Machine-learning estimates, not calculations

compound & symmetry & case & method & result \\
\hline
gallium mononitride & - & complex of a Sc substitutional on Ga and vanadium in an interstitial position & ML-predicted hybrid DFT (HSE06) & pair binding energy (Sc_Ga^0 + vanadium_i^2+ → (Sc_Ga–vanadium_i)^2+, positive if bound) 0.35 eV \\
c-BN & - & vacancy on the B sublattice and an interstitial Li atom side by side & estimated HSE06 & binding energy for all-neutral constituents 7.08 eV \\
monoclinic HfO2 & - & Nb_Hf-W_Hf pair & ML-estimated HSE06 & defect-pair binding energy for Nb_Hf(+1) + W_Hf(+2) → Nb_Hf–W_Hf(+3) -0.23 eV \\
InGaZnO4 & P2/m & nearest-neighbour configuration of Mg occupying one Ga site and the Ag_Ga substitutional defect, an ordered alloy & ML-predicted HSE06 & stabilization energy of the pair in Ag_Ga(+1) + Mg_Ga(0) → Ag_Ga–Mg_Ga(+1) 0.36 eV \\